Surrogate-model predictions

Calculations on a cubic ZnS(110)/CuPN2(101) junction with ML-r²SCAN+rVV10 yield an ideal work of separation (W_sep) of 0.85 J/m^2. Calculations on I41md NbP(103) on P63/mmc Co(10-10) with ML-r²SCAN+rVV10 yield an ideal work of separation (W_sep) of 3.38 J/m^2. With ML-r²SCAN+rVV10, we obtain for Fm-3m Cu(110) on R-3m CuCrO2(1-102) (remark: this method failed a lab check: work of separation) an ideal work of separation (W_sep) of 1.53 J/m^2. Calculations on P63/mmc Hf(0001) on I4/mmm CaO2(001) with ML-r²SCAN+rVV10 (remark: this method failed a lab check: work of separation) yield an ideal work of separation (W_sep) of 9.77 J/m^2. Calculations on a HfSe2(0001)/cubic GaN(111)A junction with ML-r²SCAN+rVV10 yield an ideal work of separation (W_sep) of 1.19 J/m^2. With ML-r²SCAN+rVV10, we obtain for a CoAl(100)/ZnCN2(100) junction (remark: this method failed a lab check: work of separation) an ideal work of separation (W_sep) of 1.99 J/m^2. With ML-r²SCAN+rVV10, we obtain for an AlTi4N3(0001)/Os(10-11) junction an ideal work of separation (W_sep) of 6.7 J/m^2. Calculations on a fcc Co(100)/MgTiO3(01-12) junction with ML-r²SCAN+rVV10 (remark: this method failed a lab check: work of separation) yield an ideal work of separation (W_sep) of 1.38 J/m^2.